Predictions of a model fitted to DFT for real and hypothetical materials (not first-principles results).

ML-r2SCAN predicts that the (112) facet of CdMnSe2 (P-4m2, No. 115) has a valence band maximum below the vacuum level of 5.91 eV.
ML-r2SCAN gives the (10-1) facet of HLuO2 (P21/m, No. 11) (from the bulk band edges) a valence band maximum below the vacuum level of 5.62 eV.